# Machine-learning estimates for real and hypothetical materials

ML-r2SCAN+U run on Ba3Cr3SO14P2 (space group P321, trigonal) finished: estimated E_gap = 2.90 eV
ML-DFT-r2SCAN run on In6Co4Sr (space group P-6m2, hexagonal) finished: estimated E_gap = 0.00 eV
ML-DFT-r2SCAN run on ZrZn2 (space group P63/mmc) finished: estimated E_gap = 0.00 eV
ML-r2SCAN+rVV10 run on CsLiGa2Te4 (space group I-4) finished: estimated E_gap = 1.68 eV
ML-DFT-r2SCAN run on AgIn3Ca5Ge5 (space group P1, triclinic) finished: estimated E_gap = 0.00 eV
ML-DFT-r2SCAN run on TiNi5Ge (space group P4/mmm, tetragonal) finished: estimated E_gap = 0.00 eV
ML-DFT-r2SCAN run on TiTb2Ba3O13 (space group P-1, triclinic) (remark: 4f levels left out) finished: estimated E_gap = 3.00 eV
ML-DFT-PBEsol run on Tc7CuAl2Nb6 (space group Imma, orthorhombic) finished: estimated E_gap = 0.00 eV
ML-DFT-r2SCAN run on YCoAs3Rh (space group Cmcm) finished: estimated E_gap = 0.00 eV
ML-DFT-r2SCAN run on Ni3Ag2Pd3 (space group Immm, orthorhombic) finished: estimated E_gap = 0.00 eV
ML-DFT-r2SCAN run on BaSi2Se5 (space group Fd-3m) finished: estimated E_gap = 2.43 eV
ML-DFT-r2SCAN run on Mg7Ga2Ge2 (space group P-1) finished: estimated E_gap = 0.00 eV